Surrogate-model predictions for real and hypothetical materials.

We ran ML-DFT (r2SCAN) on the (0001) surface of Cu4Te3 (space group P3m1) and found that its work function is 5.10 eV.
We ran ML-DFT (r2SCAN) on the (021) surface of HfIn2 (space group Pmmn) and found that its work function is 4.23 eV.
When the TiSb–Al2O3 interface is calculated with ML-DFT (r2SCAN) (remark: a learned potential made the glass; this method failed a lab check), the effective metal work function is 4.14 eV.
When Na4LuMgP3 (space group R3m) is calculated with ML-HSE06 with spin-orbit coupling where it matters, over all directions, the electron effective mass m* is 0.51 m_0.
When amorphous Si66Fe34 oxynitride with 36% N is calculated with ML-DFT (r2SCAN) (remark: a learned potential made the glass), the dielectric constant κ (static) is 8.0.
When a neutral Zr vacancy in HfZrO4 (space group Cmmm) (Zr-rich) is calculated with ML-DFT (r2SCAN), the formation enthalpy is 16.49 eV.
We ran ML-DFT-PBEsol on Hf3GeN (space group P4mm) and found that its rigidity modulus is 74 GPa.
When the AuCu3/Cd2SeTe(001) contact is calculated with ML-r²SCAN with HSE06 band edges (remark: this method failed a lab check), the Schottky barrier Φ_n is 0.08 eV.